# Estimates from a network trained on simulations

At the ML-HSE06 hybrid DFT level, Li on Sr's site in SrCuScSe2S (Cmcm) (remark: further charges may be stable) shows a transition level above valence band (0/-1) of 0.01 eV.